# Surrogate-model predictions

Crystal	Theory	Estimated second layer's gap [eV]
junction between Ga$_{0.5}$In$_{0.5}$Sb and In$_{0.125}$Al$_{0.75}$Ga$_{0.125}$Sb, pseudomorphic on InAs(001)	ML-HSE06 with spin–orbit coupling	1.26
junction between Ga$_{0.9375}$Al$_{0.0625}$Sb and Al$_{0.25}$In$_{0.75}$P, pseudomorphic on GaAs(001)	ML-HSE06 with spin–orbit coupling	1.99
junction between In$_{0.4375}$Al$_{0.5625}$As$_{0.25}$P$_{0.75}$ and GaAs, pseudomorphic on GaAs(001)	ML-HSE06 with spin–orbit coupling	1.30
MgS/Si0.65625Ge0.34375 on Al0.25Ga0.75Sb(110)	ML-HSE06 with spin–orbit coupling	0.184
junction between In$_{0.0625}$Ga$_{0.9375}$As$_{0.8125}$Sb$_{0.1875}$ and Al$_{0.75}$In$_{0.25}$As, pseudomorphic on Al$_{0.5625}$Ga$_{0.4375}$As(110)	ML-HSE06 with spin–orbit coupling	1.65
AlAs/Al0.5625Ga0.4375As0.6875Sb0.3125 on GaAs(001)	ML-HSE06 with spin–orbit coupling	1.34
junction between In$_{0.4375}$Al$_{0.5625}$As$_{0.5625}$P$_{0.4375}$ and AlP$_{0.4375}$As$_{0.5625}$, pseudomorphic on InP(110)	ML-HSE06 with spin–orbit coupling	1.60
junction between GaAs and AlP$_{0.5625}$As$_{0.4375}$, pseudomorphic on Al$_{0.8125}$Ga$_{0.1875}$P(001)	ML-HSE06 with spin–orbit coupling	1.92
GaAs/Al0.625Ga0.375As on MgS(001)	ML-HSE06 with spin–orbit coupling	1.94
junction between Ga$_{0.375}$In$_{0.625}$As and InP$_{0.5625}$As$_{0.4375}$, pseudomorphic on In$_{0.375}$Al$_{0.625}$As(001)	ML-HSE06 with spin–orbit coupling	0.91
junction between Al$_{0.875}$Ga$_{0.125}$As$_{0.0625}$Sb$_{0.9375}$ and CdSe, pseudomorphic on GaSb(001)	ML-HSE06 with spin–orbit coupling	1.35
In0.125Ga0.875As0.1875Sb0.8125/In0.875Al0.125As0.75Sb0.25 on GaSb(001)	ML-HSE06 with spin–orbit coupling	0.268
junction between AlP$_{0.0625}$As$_{0.9375}$ and Ge$_{0.21875}$Si$_{0.78125}$, pseudomorphic on Si$_{0.75}$Ge$_{0.25}$(001)	ML-HSE06 with spin–orbit coupling	1.07
junction between Ga$_{0.1875}$Al$_{0.8125}$N and In$_{0.25}$Al$_{0.625}$Ga$_{0.125}$N, pseudomorphic on Al$_{0.1875}$Ga$_{0.8125}$N(0001)	ML-HSE06 with spin–orbit coupling	3.37
Al0.125Ga0.875P/In0.0625Al0.4375Ga0.5As0.8125P0.1875 on Ge(110)	ML-HSE06 with spin–orbit coupling	1.95
In0.1875Al0.125Ga0.6875N/In0.125Ga0.875N on ZnO(0001)	ML-HSE06 with spin–orbit coupling	2.68